Surrogate-model predictions

According to surrogate r²SCAN+rVV10, NbRh3(100) [Pm-3m] on top of Zr2Ni(101) [I4/mcm] has a work of separation of 4.81 J/m2.

According to surrogate r²SCAN+rVV10, Rb3AuO(100) [Pm-3m] on top of ThOS(001) [P4/nmm] has a work of separation of 0.61 J/m2.